Machine-learning estimates, not calculations

Calculations on the carbon-lithium pair (C_O–Li_Hf) in monoclinic hafnium dioxide in P2₁/c, No. 14 with surrogate HSE06 (remark: shallow levels aren't counted) yield a charge-state transition level (+/0) under the CBM of 2.22 eV.